Machine-learning estimates, not calculations

P63/mcm Sc5Si3(0001) on I4122 CdAs2(100) by estimated r2SCAN+rVV10 (remark: this method failed a lab check: work of separation) -> work of interfacial separation 2.3 J/m2
tetragonal TiAlN<sub>2</sub>(001) [rock salt (100)]/cubic FeSi(100) by estimated r2SCAN+rVV10 (remark: this method failed a lab check: work of separation) -> work of interfacial separation 3.8 J/m2
tetragonal Ca<sub>4</sub>Sb<sub>2</sub>O(001)/rock-salt LiH(100) by estimated r2SCAN+rVV10 -> work of interfacial separation 0.4 J/m2
rhombohedral As(0001)/hexagonal PtSb(10-10) by estimated r2SCAN+rVV10 -> work of interfacial separation 0.4 J/m2